Estimates, from a fitted model

Columns: ML-estimated formation energy [eV/atom]; ML-estimated shear modulus μ [GPa]
AgSr$_{7}$: -0.07 6.6
SrB2: -0.27 77
MoGa$_{2}$: -0.17 78
Ge$_{2}$N$_{2}$S: -0.29 51
Mg$_{5}$C$_{4}$: 0.01 63
SbPd3S3: -0.42 19.6
Cs$_{2}$PdF$_{2}$Br$_{4}$: -1.48 5.9
AgGdCs$_{2}$Cl$_{6}$: -2.17 10.6
GaH$_{3}$: 0.17 7.9
Eu2ZrNb10CuSn: -0.12 47.6
Y$_{2}$SeO$_{2}$: -3.57 65
W$_{2}$Ti: -0.02 101
Cd3Al2(GeO4)3: -2.21 71
Ag$_{6}$NdSb$_{3}$: -0.28 23.0
Ni$_{2}$Co: -0.03 83
MnSi$_{2}$ (P6$_{2}$22, No. 180): -0.27 133
SnAg$_{3}$PdFeCr$_{2}$: -0.01 38.1
NiTe$_{6}$S$_{13}$: -0.06 13.0
P$_{2}$S$_{3}$: -0.25 11.0
LaTm3FeB5O15: -3.14 59
PO$_{2}$: -2.17 18.0
Ge$_{3}$Rh: -0.25 57
Ni$_{3}$N$_{2}$ (Ia-3, No. 206): 0.03 83
Ni$_{3}$BaO$_{4}$: -1.63 43.8
Fe$_{5}$Sb$_{2}$ (Ibam, No. 72): -0.03 42.8
Rb$_{5}$PW$_{4}$CO$_{15}$: -2.24 21.7
InCl3: -1.40 7.8
SbAsS (Pnna, No. 52): -0.17 20.0
Pd$_{4}$S$_{9}$: -0.26 25.1
ZnHN: -0.26 31.1
ZnCaO$_{2}$ (Pnma, No. 62): -2.52 60